Read every value below as a machine-learned estimate of what the stated method would give, not as a calculation or measurement. Some random noise has been added.

Property: dopant segregation energy (best interface site relative to the semiconductor interior, negative if the interface is preferred); system: interstitial Al at the Si(111) face beneath a layer of Nb6C5 (remark: an idealized interface); estimated r2SCAN value: about -3.0 eV.
Density functional theory with estimated r2SCAN puts the relaxed interfacial work of separation for Al3Sc(111) on C49-type TiSi2(111) with N impurities at 2.9e14 cm⁻² trapped beneath the film (remark: not checked against measurements) at 1.8 J/m².
Here the pair dissociation energy (energy needed to split the neutral pair into isolated neutral defects) for Br substituting for C in the first coordination shell of a single Cl atom replacing C in 3C-SiC is given by estimated HSE06 as -0.02 eV.
The estimated r2SCAN data give the segregation energy (minimum dopant energy over interface sites minus its energy within the semiconductor) for WSi2 (MoSi2 type) on Ge(110) with Se substituting for Ge at the interface (remark: an idealized interface) as about -2.56 eV.
Note that the estimated r2SCAN energy of segregation (dopant at the optimal interface site minus dopant in the semiconductor) for a substitutional In atom in the interfacial region of YSb/Ge(001) (remark: an idealized interface) is -1.2 eV.
For a vacancy whose nearest neighbours include one As and two Si in germanium, the total complex binding energy (summed formation energies of the neutral constituents minus that of the neutral cluster) at the estimated HSE06 level of theory is 1.3 eV.
The value we adopt for the estimated r2SCAN+rVV10 relaxed work of separation of the Sn(100)/ZnWO4(010) (wolframite structure) interface after the addition of 6.6 atoms of B per square nanometre (remark: this method failed a lab check: a work of adhesion's change between two substrates) is 0.85 J/m².
Using estimated r2SCAN+rVV10, we find that the interfacial work of separation for Ir(111) bonded to GaN(10-10) (wurtzite structure) with 5.1 atoms/nm² of O in between (remark: this method failed its lab check) is 1.19 J/m2.
Note on the nearest-neighbour configuration of As on the W sublattice and an adsorbed Ag atom in monolayer WSe2 (remark: all defects neutral): binding energy with estimated HSE06 is 2.0 eV.
Note that the estimated r2SCAN+rVV10 work of separation (relaxed, with the impurity staying on whichever surface gives the lower energy) for Au(111) on rutile-type RuO2(110) with O at an areal density of 10.2 nm^-2 trapped beneath the film (remark: this method has passed no lab check, and failed one on pairs that react) is about 0.99 J/m2.
Going by estimated r2SCAN, the relaxed work of adhesion for Pd(001) deposited over S at an areal density of 9.8 nm^-2 on B-ended CuAl2-type Mo2B(001) (remark: not checked against measurements) should be 1.0 J/m2.
For the neutral-state binding energy for the first-neighbour pair formed by the H interstitial and In occupying one Si site in SiGe, ordered as zinc blende (the real alloy is random), the estimated HSE06 value is 1.4 eV.
Applied to a single Sc interstitial at the TaS2 (relaxed from COD 9007815)/Si(001) interface (remark: an idealized interface), estimated r2SCAN gives the segregation energy (best interface site versus semiconductor bulk, negative values favour pile-up) as -5.32 eV.
For Rh(111) on IrO2(110) (rutile structure) with Cl impurities at 1.7e14 cm⁻² trapped beneath the film (remark: not checked against measurements), the relaxed interfacial work of separation expected from estimated r2SCAN is 1.35 J/m².
